Properties predicted by machine learning (not first-principles results):

ML-DFT (r2SCAN) predicts that PRhSe (P213) has a maximum e_31,f of a clamped film of 0.200 C m⁻².